Estimates from a network trained on simulations for possibly hypothetical materials:

When BiZr2NbO in P4/mmm is calculated with ML-r2SCAN, the heat of formation is -1.09 eV per atom. We ran ML-r2SCAN on amorphous Si89Ti11 oxide (remark: a learned potential made the glass) and found that its static k value is 4.30. We ran ML-r2SCAN+rVV10 with HSE06 band edges on cubic TbHg(100) on top of rhombohedral CuGaO<sub>2</sub>(01-12) (remark: this method failed a lab check; 4f levels left out) and found that its electron Schottky barrier is 0.54 eV. We ran an ML model of a dielectric-dependent hybrid + SOC on PbZr0.75Ti0.25O3/LaInO3 on PrScO3(001) (remark: this method failed a lab check) and found that its conduction band offset (LaInO<sub>3</sub> relative to PbZr<sub>0.75</sub>Ti<sub>0.25</sub>O<sub>3</sub>) is 0.96 eV. We ran ML-r2SCAN on Mo<sub>2</sub>GeSi<sub>3</sub> in P4/nmm and found that its Drude plasma energy ħΩ_p is 2.37 eV. We ran ML-r2SCAN+rVV10 with HSE06 band edges on orthorhombic LaRh(001) on top of rhombohedral MnTiO<sub>3</sub>(0001) (remark: this method failed a lab check) and found that its electron Schottky barrier is 0.70 eV. We ran an ML model of a dielectric-dependent hybrid + SOC on the LaAl<sub>0.5</sub>In<sub>0.5</sub>O<sub>3</sub>/CaHfO<sub>3</sub> heterojunction, pseudomorphic on KTa<sub>0.75</sub>Nb<sub>0.25</sub>O<sub>3</sub>(001) (remark: this method failed a lab check) and found that its conduction band offset (CaHfO<sub>3</sub> relative to LaAl<sub>0.5</sub>In<sub>0.5</sub>O<sub>3</sub>) is 0.06 eV. We ran ML-HSE06 + SOC on Hg0.6875Mg0.3125Se/CdSe on GaSb(110) (remark: this method failed a lab check) and found that its conduction band offset (CdSe relative to Hg<sub>0.6875</sub>Mg<sub>0.3125</sub>Se) is 0.49 eV. We ran ML-r2SCAN on Cu<sub>2</sub>Ti<sub>5</sub>Ta in I4/mmm and found that its incompressibility is 134 GPa. When amorphous Al<sub>26</sub>Ge<sub>11.7</sub>O<sub>62.3</sub> is calculated with ML-r2SCAN with HSE06's shift (remark: a learned potential made the glass; this method failed a lab check), the estimated optical band gap E<sub>g</sub> from the Tauc plot is 4.67 eV. We ran ML-HSE06 on MnSrSi<sub>2</sub>O<sub>6</sub> in C2/c and found that its clamped-ion dielectric permittivity ε(∞) is 2.92. When the (101) facet of HfBaTe<sub>3</sub> in Pnma is calculated with ML-r2SCAN, the ionization potential is 4.80 eV. When amorphous Si67Mo33 oxynitride with 39% N is calculated with ML-r2SCAN with HSE06's shift (remark: a learned potential made the glass; this method failed a lab check), the estimated optical band gap E<sub>g</sub> from the Tauc plot is 3.41 eV. We ran ML-RPBE on the (11-1) surface of NiZn3O6 in P2/m and found that its C adsorption energy (RPBE) is 2.82 eV. When Ti<sub>2</sub>Ba<sub>3</sub>O<sub>7</sub> in Pnma is calculated with ML-r2SCAN, the heat of formation is -3.35 eV per atom. We ran ML-r2SCAN on Al<sub>6</sub>NiY in P4/mmm and found that its modulus of rigidity is 57 GPa.